- MoP (0001) on NiS (10$\bar{1}$1): ML-r2SCAN+rVV10 shortest distance across 2.31 Å
- Co3O2(AsO3) in P21/c: ML-PBEsol+U birefringence 0.063
- Ba$_2$Zr$_3$Sc$_3$Co$_4$Ag$_4$Sn$_3$ in C2/m: ML-r2SCAN meta-GGA cohesive energy with spin-orbit coupling 4.11 eV/atom
- CuGe$_3$Te$_5$Au$_4$ in Pbcn: ML-r2SCAN+rVV10 permittivity at 633 nm (ε2) 20.0
- La$_6$Rh$_2$ThTe$_3$ in C2/m: ML-r2SCAN+rVV10 sunlight absorbed by an opaque piece 56.0 %
- Co(Cl$_2$)F in C222$_1$: ML-r2SCAN+U hydrostatic bulk modulus 22 GPa
- Fe(110) on NbC(001) (rock salt structure): ML-r2SCAN+rVV10 spacing 1.75 Å
- Ag$_3$Ba$_2$UO$_6$ in C2/m: ML-r2SCAN+U distance to the next valence band of its spin 0.128 eV
- Ba$_2$Zn$_2$Sb$_2$O in P6$_3$/mmc: ML-HSE06 hybrid DFT predicted band gap with spin-orbit coupling 0.91 eV
- Ti18MnGeAs16 in I4/mmm: ML-r2SCAN+rVV10 resistivity times mean free path along best axis 16.4 ×10⁻¹⁶ Ω m²
- Ir$_2$Al$_3$ in P$\bar{4}$c2: ML-r2SCAN meta-GGA interband ε2 (3 eV) 11.9
- CaLaRhGe2 in C2/m: ML-r2SCAN meta-GGA absorption of a small sphere in water (400 to 700 nm) 17.4 μm²/μm³
- Y$_2$Zn$_2$CuO$_6$ in P6$_3$/mmc: ML-r2SCAN+U vibrational free energy (100 K) 55.6 meV/atom
- BaEr2Se4 in Pnma: ML-r2SCAN+rVV10 vibrational free energy (50 K) 21.6 meV/atom
- Sn$_3$GeO$_5$ in P2$_1$, interstitial hydrogen: ML-r2SCAN, against HSE06's band edges defect's deepest level, from the nearer band edge 0.83 eV
- ScNbO4 in Cmc21: ML-HSE06 hybrid DFT predicted least direct gap with spin-orbit coupling 4.74 eV
- Sr$_2$LaTaN$_4$ in Pmn2$_1$: ML-r2SCAN meta-GGA largest clamped film e31f 2.33 C/m²
- Ca$_4$Pd$_2$Sn$_3$ in P$\bar{3}$m1: ML-r2SCAN meta-GGA Poisson ratio 0.301
- SrYAgSe$_3$ in Cmcm: ML-r2SCAN+rVV10 vibrational free energy (600 K) -209 meV/atom
- BaPd$_4$B in P6/mmm: ML-r2SCAN meta-GGA unscreened plasma energy of free electrons 3.38 eV
- Ba$_5$SrPd in P$\bar{1}$: ML-r2SCAN meta-GGA colour CIELAB (L*) 79.0
- RhSbS$_3$ in R$\bar{3}$m: ML-rev-vdW-DF2 volume 20.6 Å³/atom
- Ca$_2$Pd$_4$Sn$_3$Sb in I4mm: ML-r2SCAN meta-GGA lowest plasma frequency 4.10 eV
- Ca$_8$Mg$_7$Tl$_{18}$ in Pnma: ML-r2SCAN meta-GGA universal anisotropy index 0.105